ML estimates for real and hypothetical materials (not calculations):

At the ML-r²SCAN with HSE06's shift level, amorphous aluminum titanium hafnium scandium oxide (Al0.45Ti0.22Hf0.23Sc0.1O1.725) (remark: a learned potential made the glass; this method failed a lab check) shows a predicted Tauc bandgap Eg of 4.40 eV.
According to ML-r2SCAN, LiZr2In3Ni9Pd6 in P4/mmm has a bulk modulus K of 164 GPa.
According to ML-r2SCAN, Pd2WCa in P4/mmm has a predicted VBM–CBM gap of 0.00 eV.
According to ML-r²SCAN with HSE06 band edges, Ti2AlN on top of ZnO(000-1) (remark: this method failed a lab check) has an electron Schottky barrier of -0.23 eV.
At the ML-r²SCAN+rVV10 level, R-3m NaInSe2(10-11) on P-3m1 SnSe2(0001) (remark: this method failed a lab check) shows a work of separation of 0.23 J/m².
According to ML-r2SCAN, InPt6Ni5 in P6/mmm has a heat of formation of -0.17 eV/atom.
At the ML-r2SCAN level, HfPd2O6 in Pbcn shows a hole effective mass of 4.0 m₀.
At the ML-r2SCAN level, Zr6TaNb2C2N7 in R-3m shows a heat of formation of -1.58 eV/atom.
According to ML-r²SCAN+rVV10, a neutral missing sulfur atom (v_S) in In2La3S7 in P3 (in the sulfur-rich limit) has a ΔEf of 1.98 eV.
According to ML-r2SCAN, a-GaSiHfON (22.5 at.% Ga, 13.9 at.% Si, 4.5 at.% Hf, 36.7 at.% O and 22.5 at.% N) (remark: a learned potential made the glass) has a static dielectric constant of 11.2.
According to ML-r²SCAN+rVV10, a-Te-Ge-Se (35 at.% Ge and 22 at.% Se, balance Te) (remark: a learned potential made the glass) has a formation energy of -0.02 eV/atom.
According to ML-r²SCAN+rVV10 with HSE06 band edges, I-42m Zr3GeO8(001) on Pnma MoO3(100) has a ΔEv (Zr3GeO8 relative to MoO3) of 1.22 eV.
At the ML-r2SCAN level, Pb8In15TiDyO42 in Fm-3m (remark: 4f levels left out) shows a predicted VBM–CBM gap of 1.04 eV.
According to ML-HSE06, the (111) face of PtCs2Br6 in Fm-3m (from the bulk band edges) has an IP of 6.85 eV.
According to ML-BEEF-vdW, on RPBE's structures, the (010) face of CrMo2W3 in Cmmm has an energy of adsorption Ead of oxygen at the BEEF-vdW level of -1.92 eV.
According to ML-r²SCAN+rVV10, a neutral missing tin atom (v_Sn) in SnSiS3 in R-3 (in the tin-rich limit) has a ΔEf of 1.61 eV.
At the ML-HSE06 level, amorphous silicon lanthanum oxide (Si0.55La0.45O1.775) (remark: a learned potential made the glass) shows a predicted electronic band gap taking tail states into account of 5.77 eV.
According to ML-r²SCAN with HSE06 band edges, TiCr2 on top of O-terminated diamond(111) (remark: this method failed a lab check) has an electron Schottky barrier of 3.17 eV.
At the ML-r²SCAN+rVV10 with HSE06 band edges level, RuO2(100) on ferroelectric orthorhombic HfO2(100) (remark: this method failed a lab check) shows an electron Schottky barrier of 3.35 eV.
At the ML-r²SCAN+rVV10 level, HgRbSbSe3 in P21/c shows a conduction-band effective mass of 0.51 m₀.
At the ML-r²SCAN+rVV10 level, B8H3ClTe3 in P21/c shows a conduction-band effective mass of 1.29 m₀.
According to ML-r²SCAN+rVV10, NiNb2Sr2TeF6 in P-3m1 has a heat of formation of -2.86 eV/atom.
At the ML-r2SCAN level, the (10-110) face of Pd3Ba2O8 in R-3m shows a surface formation energy of 0.94 J/m².
At the ML-r2SCAN level, the (061) face of Zn2MgS3 in Cmc21 (from the bulk band edges) shows an IP of 6.55 eV.
At the ML-r2SCAN level, YZn12 on top of diamond(110) shows an areal energy density of the interface of 3.96 J/m².
At the ML-r2SCAN level, Rh4ZnMg5 in P4/mmm shows a heat of formation of -0.44 eV/atom.
At the ML-r2SCAN level, ZnCa2I6 in C2/m shows a predicted VBM–CBM gap of 3.21 eV.
At the ML-r2SCAN level, the (110) face of PdBaSe2 in Cmcm shows an IP of 3.60 eV.
At the ML-r²SCAN+rVV10 with HSE06 band edges level, a calcium-on-indium antisite defect (Ca_In) in InCa2AgTe4 in I-42m (remark: further charges may be stable) shows a (0/−1) level relative to the valence band maximum of 0.39 eV.
According to ML-r²SCAN, quasi-harmonic to first order, Ga3AlMg2Si2As8 in P-1 has a r²SCAN orientation-averaged coefficient of linear thermal expansion at room temperature of 5.6 ×10⁻⁶ K⁻¹.
At the ML-r2SCAN level, Pt3Ti2In in Cmmm shows a modulus of rigidity of 67 GPa.
At the ML-r²SCAN+rVV10 with HSE06 band edges level, I4/mcm Ni2B(211) on P-3m1 Ce2N2Se(01-11) (remark: this method failed a lab check) shows an electron Schottky barrier of 0.52 eV.